In₀.₅Al₀.₁₂₅Ga₀.₃₇₅As–Si₀.₇₅Ge₀.₂₅ heterointerface, coherently strained to (001)-oriented Sn by ML-HSE06 + SOC (remark: this method failed a lab check) → valence band offset ΔEv (positive if lower in Si₀.₇₅Ge₀.₂₅) -0.29 eV
GaAs/Al0.375Ga0.625P on In0.4375Al0.5625As0.4375P0.5625(001) by ML-HSE06 + SOC (remark: this method failed a lab check) → valence band offset ΔEv (positive if lower in Al₀.₃₇₅Ga₀.₆₂₅P) 0.47 eV
AlP₀.₂₅Sb₀.₇₅–In₀.₀₆₂₅Al₀.₉₃₇₅As₀.₉₃₇₅Sb₀.₀₆₂₅ heterointerface, coherently strained to (001)-oriented GaAs by ML-HSE06 + SOC (remark: this method failed a lab check) → valence band offset ΔEv (positive if lower in In₀.₀₆₂₅Al₀.₉₃₇₅As₀.₉₃₇₅Sb₀.₀₆₂₅) 0.82 eV
GaAs₀.₃₇₅Sb₀.₆₂₅–In₀.₁₈₇₅Al₀.₈₁₂₅As heterointerface, coherently strained to (001)-oriented In₀.₃₇₅Al₀.₆₂₅As by ML-HSE06 + SOC (remark: this method failed a lab check) → valence band offset ΔEv (positive if lower in In₀.₁₈₇₅Al₀.₈₁₂₅As) 1.02 eV
MgSe–Al₀.₈₇₅Ga₀.₁₂₅As₀.₄₃₇₅Sb₀.₅₆₂₅ heterointerface, coherently strained to (001)-oriented InP by ML-HSE06 + SOC (remark: this method failed a lab check) → valence band offset ΔEv (positive if lower in Al₀.₈₇₅Ga₀.₁₂₅As₀.₄₃₇₅Sb₀.₅₆₂₅) -2.11 eV
GaAs₀.₁₈₇₅P₀.₈₁₂₅–AlAs₀.₆₈₇₅P₀.₃₁₂₅ heterointerface, coherently strained to (110)-oriented Al₀.₁₂₅Ga₀.₈₇₅P by ML-HSE06 + SOC (remark: this method failed a lab check) → valence band offset ΔEv (positive if lower in AlAs₀.₆₈₇₅P₀.₃₁₂₅) 0.18 eV
Al₀.₈₁₂₅Ga₀.₁₈₇₅P–Al₀.₉₃₇₅Ga₀.₀₆₂₅As heterointerface, coherently strained to (001)-oriented GaAs₀.₆₂₅P₀.₃₇₅ by ML-HSE06 + SOC (remark: this method failed a lab check) → valence band offset ΔEv (positive if lower in Al₀.₉₃₇₅Ga₀.₀₆₂₅As) -0.43 eV
In₀.₆₂₅Al₀.₃₇₅As₀.₆₈₇₅P₀.₃₁₂₅–Zn₀.₁₈₇₅Mg₀.₈₁₂₅Se heterointerface, coherently strained to (001)-oriented Zn₀.₃₇₅Cd₀.₆₂₅Se by ML-HSE06 + SOC (remark: this method failed a lab check) → valence band offset ΔEv (positive if lower in Zn₀.₁₈₇₅Mg₀.₈₁₂₅Se) 1.36 eV
Al0.5625Ga0.4375P/AlAs on Ge(110) by ML-HSE06 + SOC (remark: this method failed a lab check) → valence band offset ΔEv (positive if lower in AlAs) -0.10 eV
AlAs₀.₈₁₂₅Sb₀.₁₈₇₅–Zn₀.₆₈₇₅Mg₀.₃₁₂₅S₀.₅Te₀.₅ heterointerface, coherently strained to (001)-oriented InP by ML-HSE06 + SOC (remark: this method failed a lab check) → valence band offset ΔEv (positive if lower in Zn₀.₆₈₇₅Mg₀.₃₁₂₅S₀.₅Te₀.₅) 0.55 eV
In₀.₀₆₂₅Al₀.₆₈₇₅Ga₀.₂₅Sb–Al₀.₆₂₅Ga₀.₃₇₅As₀.₇₅Sb₀.₂₅ heterointerface, coherently strained to (001)-oriented AlSb by ML-HSE06 + SOC (remark: this method failed a lab check) → valence band offset ΔEv (positive if lower in Al₀.₆₂₅Ga₀.₃₇₅As₀.₇₅Sb₀.₂₅) 0.09 eV
In₀.₁₈₇₅Al₀.₈₁₂₅As₀.₇₅P₀.₂₅–GaAs heterointerface, coherently strained to (001)-oriented GaAs by ML-HSE06 + SOC (remark: this method failed a lab check) → valence band offset ΔEv (positive if lower in GaAs) -0.52 eV
InAs₀.₄₃₇₅P₀.₅₆₂₅–In₀.₆₈₇₅Ga₀.₃₁₂₅P heterointerface, coherently strained to (001)-oriented InP by ML-HSE06 + SOC (remark: this method failed a lab check) → valence band offset ΔEv (positive if lower in In₀.₆₈₇₅Ga₀.₃₁₂₅P) 0.16 eV
In₀.₁₂₅Ga₀.₈₇₅P–AlP heterointerface, coherently strained to (001)-oriented GaAs by ML-HSE06 + SOC (remark: this method failed a lab check) → valence band offset ΔEv (positive if lower in AlP) 0.57 eV
Al₀.₆₂₅Ga₀.₃₇₅As₀.₄₃₇₅Sb₀.₅₆₂₅–In₀.₀₆₂₅Al₀.₃₁₂₅Ga₀.₆₂₅As heterointerface, coherently strained to (001)-oriented InP by ML-HSE06 + SOC (remark: this method failed a lab check) → valence band offset ΔEv (positive if lower in In₀.₀₆₂₅Al₀.₃₁₂₅Ga₀.₆₂₅As) 0.21 eV
In0.25Al0.75As0.875Sb0.125/In0.125Al0.875As0.125Sb0.875 on InAs(001) by ML-HSE06 + SOC (remark: this method failed a lab check) → valence band offset ΔEv (positive if lower in In₀.₁₂₅Al₀.₈₇₅As₀.₁₂₅Sb₀.₈₇₅) -0.28 eV
In0.875Ga0.125As0.8125P0.1875/InP on GaAs(001) by ML-HSE06 + SOC (remark: this method failed a lab check) → valence band offset ΔEv (positive if lower in InP) 0.50 eV
InAs₀.₀₆₂₅P₀.₉₃₇₅–Al₀.₈₁₂₅Ga₀.₁₈₇₅As₀.₃₁₂₅P₀.₆₈₇₅ heterointerface, coherently strained to (001)-oriented GaP by ML-HSE06 + SOC (remark: this method failed a lab check) → valence band offset ΔEv (positive if lower in Al₀.₈₁₂₅Ga₀.₁₈₇₅As₀.₃₁₂₅P₀.₆₈₇₅) 0.62 eV
GaAs₀.₅₆₂₅Sb₀.₄₃₇₅–Al₀.₆₈₇₅Ga₀.₃₁₂₅As₀.₈₇₅P₀.₁₂₅ heterointerface, coherently strained to (001)-oriented In₀.₃₇₅Al₀.₆₂₅As by ML-HSE06 + SOC (remark: this method failed a lab check) → valence band offset ΔEv (positive if lower in Al₀.₆₈₇₅Ga₀.₃₁₂₅As₀.₈₇₅P₀.₁₂₅) 0.71 eV
Zn₀.₁₈₇₅Cd₀.₀₆₂₅Mg₀.₇₅Te–InSb heterointerface, coherently strained to (110)-oriented In₀.₇₅Ga₀.₂₅Sb by ML-HSE06 + SOC (remark: this method failed a lab check) → valence band offset ΔEv (positive if lower in InSb) -1.40 eV
ZnS₀.₆₈₇₅Te₀.₃₁₂₅–GaP heterointerface, coherently strained to (001)-oriented GaAs by ML-HSE06 + SOC (remark: this method failed a lab check) → valence band offset ΔEv (positive if lower in GaP) -0.21 eV
GaAs0.75P0.25/In0.8125Ga0.1875As0.75P0.25 on GaAs(001) by ML-HSE06 + SOC (remark: this method failed a lab check) → valence band offset ΔEv (positive if lower in In₀.₈₁₂₅Ga₀.₁₈₇₅As₀.₇₅P₀.₂₅) -0.23 eV
In₀.₆₈₇₅Al₀.₂₅Ga₀.₀₆₂₅Sb–In₀.₈₁₂₅Al₀.₁₈₇₅Sb heterointerface, coherently strained to (001)-oriented CdTe by ML-HSE06 + SOC (remark: this method failed a lab check) → valence band offset ΔEv (positive if lower in In₀.₈₁₂₅Al₀.₁₈₇₅Sb) -0.02 eV
In₀.₃₇₅Ga₀.₆₂₅As₀.₈₇₅Sb₀.₁₂₅–In₀.₃₇₅Ga₀.₆₂₅As₀.₅₆₂₅P₀.₄₃₇₅ heterointerface, coherently strained to (110)-oriented GaAs by ML-HSE06 + SOC (remark: this method failed a lab check) → valence band offset ΔEv (positive if lower in In₀.₃₇₅Ga₀.₆₂₅As₀.₅₆₂₅P₀.₄₃₇₅) 0.49 eV